Compound & Symmetry & Theory & Result \\
\hline
NaAtO$_{2}$·3H$_{2}$O & P-1 & ML-HSE06 hybrid DFT & electronic permittivity 2.72 \\
Ce$_{2}$FeO$_{5}$ & Cmcm, #63 & ML-PBEsol+U & electronic permittivity 6.44 \\
GeCrNbO$_{6}$ & P4$_{2}$nm & ML-PBEsol+U & electronic permittivity 6.04 \\
NaPTeO5 & P-1 & ML-HSE06 hybrid DFT & electronic permittivity 3.12 \\
Sc$_{3}$Al$_{5}$O$_{12}$ & P2$_{1}$/c & ML-HSE06, on the structure from r2SCANh & electronic permittivity in HSE06 3.40 \\
YO(PO$_{4}$) & Pmma & ML-r2SCAN+U and HSE06 & electronic permittivity 2.63 \\
RbTmO$_{2}$ & R-3m & ML-HSE06 hybrid DFT & electronic permittivity 3.33 \\
C$_{21}$H$_{34}$O$_{4}$SSi & P1 & ML-HSE06 hybrid DFT & electronic permittivity 2.47 \\
Ga$_{4}$B$_{6}$Te$_{5}$S$_{10}$ & Fdd2 & ML-r2SCAN and r2SCAN+rVV10 & electronic permittivity 6.59 \\
Sc$_{3}$AlSb$_{4}$O$_{16}$ & Pca2$_{1}$ & ML-r2SCAN meta-GGA & electronic permittivity by r2SCAN 4.14 \\
KAlP2S6 & C2 & ML-r2SCAN meta-GGA & electronic permittivity by r2SCAN 4.46 \\
NaV2O5 & P-1 & ML-r2SCAN meta-GGA & electronic permittivity by r2SCAN 4.98 \\
GdZrO3F & P21 & ML-r2SCAN meta-GGA & electronic permittivity by r2SCAN 4.04 \\
B$_{5}$C$_{3}$N & Ama2 & ML-HSE06 hybrid DFT & electronic permittivity 6.38 \\
Cd$_{4}$Al$_{6}$PoO$_{12}$ & I-43m & ML-r2SCAN meta-GGA & electronic permittivity 3.54 \\
CaCuO$_{2}$ & Pna2$_{1}$ & ML-HSE06 hybrid DFT & electronic permittivity 3.93 \\
Ni$_{6}$In$_{2}$O$_{9}$ & R-3 & ML-HSE06 hybrid DFT & electronic permittivity 4.54 \\
C$_{11}$H$_{6}$O$_{3}$ & C2/c & ML-HSE06 hybrid DFT & electronic permittivity 3.26 \\
RbNb$_{2}$GeO$_{7}$ & Pc & ML-r2SCAN meta-GGA & electronic permittivity by r2SCAN 4.50 \\
MnCd$_{3}$Ga$_{5}$Cu$_{3}$S$_{13}$ & C2/c & ML-r2SCAN and r2SCAN+rVV10 & electronic permittivity 6.48 \\
LaAlO$_{3}$ & P-1 & ML-r2SCAN meta-GGA & electronic permittivity 3.48 \\
ordered Mg$_{1.6}$Zn$_{2.4}$CrN$_{4}$O & I4cm & ML-r2SCAN meta-GGA & electronic permittivity 7.02 \\
LiInTi$_{2}$O$_{6}$ & Pmc2$_{1}$ & ML-r2SCAN meta-GGA & electronic permittivity by r2SCAN 5.19 \\
ordered LaPaSe$_{0.5}$S$_{0.5}$N$_{2}$ & P-1 & ML-HSE06 hybrid DFT & electronic permittivity 7.37 \\
BAsO$_{4}$ & P-42$_{1}$m & ML-r2SCAN meta-GGA & electronic permittivity by r2SCAN 3.56 \\
Ti$_{14}$Fe$_{3}$Sn$_{5}$O$_{38}$ & R-3m & ML-HSE06 hybrid DFT & electronic permittivity 5.46 \\
Dy$_{2}$Cu(SeO$_{4}$)$_{2}$(TeO$_{3}$)$_{2}$ & P-1 & ML-r2SCAN and HSE06 & electronic permittivity 3.42 \\
FeNb(AsO$_{4}$)$_{2}$(SO$_{4}$) & Cc & ML-r2SCAN meta-GGA & electronic permittivity by r2SCAN 3.57 \\
spinel CaFe$_{2}$O$_{4}$ & - & ML-r2SCAN+U and HSE06 & electronic permittivity 4.36 \\
NaSiBO$_{4}$ & P-1 & ML-r2SCAN meta-GGA & electronic permittivity 2.53 \\
ZnBe$_{2}$Se$_{3}$ & P4/m & ML-HSE06 hybrid DFT & electronic permittivity 5.37 \\
Na$_{2}$HAsO$_{3}$ & P2$_{1}$/c & ML-r2SCAN meta-GGA & electronic permittivity 2.56 \\